Q: What does ML-r2SCAN with HSE06 band edges give for TaPt3 on diamond(001) (remark: this method failed a lab check)?
A: The Schottky barrier Φn is 4.3 eV.

Task: estimate the ML-r2SCAN with HSE06 band edges result for SrGe on GaN(0001) (remark: this method failed a lab check).
Answer: Schottky barrier Φn 0.4 eV

Q: What does ML-r2SCAN with HSE06 band edges give for a Zr5Si3 contact to 3C-SiC (001) (remark: this method failed a lab check)?
A: The Schottky barrier Φn is 0.4 eV.

Task: estimate the ML-r2SCAN with HSE06 band edges result for ErZn12 on Ga2AsP(110) (remark: this method failed a lab check; 4f levels left out).
Answer: Schottky barrier Φn 1.0 eV

Q: What does ML-r2SCAN with HSE06 band edges give for a ScRu contact to β-Ga2O3 (100) (remark: this method failed a lab check)?
A: The Schottky barrier Φn is 0.0 eV.

Q: What does ML-r2SCAN with HSE06 band edges give for a PtGa2 contact to O-terminated diamond (111) (remark: this method failed a lab check)?
A: The Schottky barrier Φn is 4.3 eV.

Q: What does ML-r2SCAN with HSE06 band edges give for an YGa6 contact to c-BN (110) (remark: this method failed a lab check)?
A: The Schottky barrier Φn is 2.3 eV.

Q: What does ML-r2SCAN with HSE06 band edges give for a TiPdGe contact to zinc sulfide (110) (remark: this method failed a lab check)?
A: The Schottky barrier Φn is 1.3 eV.

Q: What does ML-r2SCAN with HSE06 band edges give for a NbCrN contact to boron phosphide (110) (remark: this method failed a lab check)?
A: The Schottky barrier Φn is 1.3 eV.

Task: estimate the ML-r2SCAN with HSE06 band edges result for a FeNi contact to germanium (001) (remark: this method failed a lab check).
Answer: Schottky barrier Φn 0.6 eV

Q: What does ML-r2SCAN with HSE06 band edges give for a NbGa3 contact to β-Ga2O3 (010) (remark: this method failed a lab check)?
A: The Schottky barrier Φn is 0.6 eV.

Task: estimate the ML-r2SCAN with HSE06 band edges result for a Sc3CoC4 contact to 6H-SiC (0001) (remark: this method failed a lab check).
Answer: Schottky barrier Φn 1.0 eV

Task: estimate the ML-r2SCAN with HSE06 band edges result for a rhodium ditelluride contact to silicon (110) (remark: this method failed a lab check).
Answer: Schottky barrier Φn 0.6 eV

Q: What does ML-r2SCAN with HSE06 band edges give for α-FeSi2 on 3C-SiC(001) (remark: this method failed a lab check)?
A: The Schottky barrier Φn is 0.4 eV.

Task: estimate the ML-r2SCAN with HSE06 band edges result for a RhSb contact to germanium (111) (remark: this method failed a lab check).
Answer: Schottky barrier Φn 0.7 eV

Q: What does ML-r2SCAN with HSE06 band edges give for Ni3Sb on AlN(0001) (remark: this method failed a lab check)?
A: The Schottky barrier Φn is 2.3 eV.

Q: What does ML-r2SCAN with HSE06 band edges give for CuSe2 on CdZnTe2(001) (remark: this method failed a lab check)?
A: The Schottky barrier Φn is 1.1 eV.

Q: What does ML-r2SCAN with HSE06 band edges give for a Zr2Cu contact to 6H-SiC (0001) (remark: this method failed a lab check)?
A: The Schottky barrier Φn is 1.0 eV.

Task: estimate the ML-r2SCAN with HSE06 band edges result for a Hf3Ge2 contact to indium arsenide (110) (remark: this method failed a lab check).
Answer: Schottky barrier Φn -0.4 eV

Task: estimate the ML-r2SCAN with HSE06 band edges result for CaBi2 on GaN(0001) (remark: this method failed a lab check).
Answer: Schottky barrier Φn 0.8 eV

Task: estimate the ML-r2SCAN with HSE06 band edges result for a trinickel silicide contact to 4H-SiC (000-1) (remark: this method failed a lab check).
Answer: Schottky barrier Φn 1.2 eV

Q: What does ML-r2SCAN with HSE06 band edges give for a TaIr3 contact to cadmium sulfide (000-1) (remark: this method failed a lab check)?
A: The Schottky barrier Φn is 0.5 eV.

Task: estimate the ML-r2SCAN with HSE06 band edges result for a Ca5Ge3 contact to silicon (111), with Sn segregation (remark: this method failed a lab check).
Answer: Schottky barrier Φn 0.7 eV

Q: What does ML-r2SCAN with HSE06 band edges give for a Ta2Se contact to boron phosphide (001) (remark: this method failed a lab check)?
A: The Schottky barrier Φn is 1.0 eV.